Properties predicted by machine learning for known or invented materials (not first-principles results)

formula	theory	remark	valence band offset ΔE_v (positive if lower in GaP0.625Sb0.375) [eV]
ZnSe/GaSb0.375P0.625 heterostructure on a (001) GaAs substrate	ML-HSE06+SOC	this method failed a lab check	-1.18